All values below are estimates from a machine-learned model of what the named method would give, not calculations or measurements. Some random noise has been added.

With ML-predicted HSE06, the binding energy (cost of moving the two defects far apart, all species neutral) for Si on the O sublattice and the Ta interstitial in adjacent positions in the La2O3 (P-3m1) lattice is 3.2 eV.
The value we adopt for the ML-predicted r2SCAN+rVV10 relaxed interfacial work of separation of the Au(001)/W2B(101) (CuAl2 structure) interface after the addition of 4.3e14 atoms/cm² of Si (remark: this method has passed no lab check, and failed one on pairs that react) is 2.46 J/m².
The ML-predicted HSE06 pairwise binding energy for SiGe, ordered as zinc blende (the real alloy is random) containing interstitial Al and a single C atom replacing Si as nearest neighbours (remark: all defects neutral) is 1.38 eV.
Here the relaxed work of separation (impurity left on the energetically preferred surface) for Pb(111) on Pb-ended tetragonal perovskite-type PbTiO3(100) with S at a coverage of 1 ML trapped beneath the film (remark: not checked against measurements) is given by ML-predicted r2SCAN as 0.0 J/m².
Based on ML-predicted HSE06, the overall cluster binding energy (all species neutral, positive when more stable than the fully separated parts) for a vacancy with two C and one Mg on neighbouring lattice sites in germanium is estimated at 2.6 eV.
For the binding energy (cost of moving the two defects far apart, all species neutral) of a defect pair in Ge (Fd-3m) with one Zn atom in an interstitial position next to Sn on a host lattice site, ML-predicted HSE06 yields about 0.7 eV.
We report the ML-predicted r2SCAN segregation energy per atom (most stable interface position minus a position inside the semiconductor) for a substitutional As atom at the interface of Ca on Si(001) (remark: an idealized interface) as about -2.03 eV.
The entry for an interstitial Na atom at the plane of contact between Ta2Si (CuAl2 type) and Si(001) (remark: an idealized interface) records the ML-predicted r2SCAN interfacial segregation energy as -0.64 eV.
Turning to rutile GeO2 with an interstitial Nb atom sitting right next to Cr at an interstitial site (remark: all defects neutral), the ML-predicted HSE06 binding energy amounts to about 0.4 eV.
ML-predicted r2SCAN | a substitutional N atom at the buried interface of NiB (relaxed from COD 9008947)-covered Si(110) (remark: an idealized interface) | interface segregation energy (lowest-energy interface site minus semiconductor bulk site) | about -2.40 eV
